Estimates, from a fitted model

# ML-estimated lattice constant c [Å]; ML-estimated θ_D [K]; ML-estimated enthalpy of formation ΔH_f [eV/at.]
EuAlPd2 (P63/mmc) | 9.19 210 -0.84
Nb3Cl4F4 (P-3m1) | 12.81 260 -2.26
Sr0.56Ca0.44As2Co1.92 (I4/mmm) | 12.36 270 -0.63
Pb3Pd5 (P-62m) | 6.11 180 -0.35
Eu3CrCl3O6 (P6_3/m) | 6.96 290 -2.79
Hf9Mo4Ni0.9Mg0.1O0.84 (P63/mmc) | 9.22 250 -0.48
Bi0.67Sr0.33FeO3 (R3c) | 13.61 350 -1.80
GaBiSeCl4 (I-4) | 12.16 150 -1.06
Rb4CdH6 (R-3c) | 11.72 190 -0.25
Eu8Ir4Br9N7 (P3m1) | 9.84 190 -1.36
Zn2SnGeSb4 (I-4) | 12.41 250 -0.08
KB(MgN)4 (I4_1/a) | 11.23 500 -0.91
Na2InHg (P63/mmc) | 8.33 170 -0.23